A fitted model's guesses

Calculations on amorphous La₀.₆₁Si₀.₃₉O₁.₃₂N₀.₂₅ with ML-DFT-r2SCAN (remark: a learned potential made the glass) yield a formation energy per atom of -3.11 eV per atom.

Calculations on amorphous Ga₀.₈₄La₀.₁₆O₀.₈N₀.₄₇ with ML-DFT-r2SCAN (remark: a learned potential made the glass) yield a formation energy per atom of -1.85 eV per atom.